Compound; Symmetry; Method; Result
MgCo10B2P2O22; Cm; ML-r²SCAN+U; estimated bandgap energy 1.4 eV
BaCa2Mg2Zn2Te7; Cmc2_1; ML-DFT-r2SCAN; shear modulus 18 GPa